Approximate values from a learned model for real and hypothetical materials (not simulated directly).

Compound, Symmetry, System, Theory, Remark, Result
AcClAs, Pnma, (101) surface, ML-RPBE, -, DFT-RPBE adsorption energy E_ads of H 0.08 eV
AlLiSiO4 (011), No. 7, -, ML-DFT (r2SCAN), -, ionization energy 6.55 eV
amorphous 47.2La2O3·12.8In2O3·25.6TeO2·14.4GeO2, -, -, ML-DFT (r2SCAN), a learned potential made the glass, static relative permittivity 20.2
Ca2PWO6, No. 14, -, ML-r²SCAN+U and HSE06, -, ε∞ 4.07